Formula; Method; Remark; Work of interfacial separation per unit area [J/m^2]
Ag(001) on W2C(101) (ζ-Fe2N structure); ML-r2SCAN+rVV10; this method failed a lab check; 2.55
Ta(110)–MgWO₄(010) (wolframite structure) interface; ML-r2SCAN+rVV10; this method failed a lab check; 1.58
W(110)–TiSi(210) (FeB structure) interface; ML-r2SCAN+rVV10; this method failed a lab check; 4.38
Pt3Sn(111) on ThO2(111) (fluorite structure); ML-r2SCAN+rVV10; this method failed a lab check; 1.02